Machine-learning estimates, not calculations

| crystal | case | theory | remark | (+3/+2) level relative to the valence band maximum [eV] |
|---|---|---|---|---|
| monoclinic hafnia | vanadium interstitial next to a sulfur-for-oxygen substitution | ML-hybrid DFT (HSE06) | shallow levels aren't counted | 2.51 |